Values estimated by a neural network for known or invented materials (not calculations).

Cs2Zn2NiB2PSe7 in C2221 | ML-r²SCAN+rVV10, without spin-orbit coupling, over all directions | electron effective mass m* 2.9 m_e
RaIn2O4 (radium indium oxide) in P21/c | ML-r2SCAN | electron effective mass m* 0.247 m_e
NaLiAg2At2I2 in P21/c | ML-r²SCAN+rVV10 | electron effective mass m* 0.266 m_e
C6H18Cl2N2O2Zn in P-1 | ML-r²SCAN+rVV10 | electron effective mass m* 1.06 m_e
K7TaO6 in Cm | ML-r2SCAN | electron effective mass m* 0.56 m_e
CsRu2Cl6 (cesium ruthenium chloride) in C2/m | ML-r²SCAN+rVV10 | electron effective mass m* 16.6 m_e
C10H8Cl8Zn in Cmm2 | ML-r²SCAN+rVV10 | electron effective mass m* 3.7 m_e
C4H3Cu3N2 in P-1 | ML-r²SCAN+rVV10 | electron effective mass m* 1.40 m_e
YAgF4 in I41md | ML-r2SCAN | electron effective mass m* 0.63 m_e
CaZnCdAsP in P3m1 | ML-r²SCAN+rVV10 | electron effective mass m* 0.231 m_e
FrNa3Cu2F10 (francium sodium copper fluoride) in P21 | ML-r2SCAN | electron effective mass m* 14.5 m_e
C20H10F2I2O2 in P-1 | ML-r²SCAN+rVV10 | electron effective mass m* 4.4 m_e
K3DySi2O7 in P63/mcm | ML-r2SCAN | electron effective mass m* 0.56 m_e
SrO3 (strontium oxide) in P-421m | ML-r2SCAN | electron effective mass m* 1.39 m_e
BiBRh2S6 in P21/m | ML-r2SCAN | electron effective mass m* 0.93 m_e
K2(HCO3)F·H2O in P21/m | ML-r2SCAN | electron effective mass m* 0.62 m_e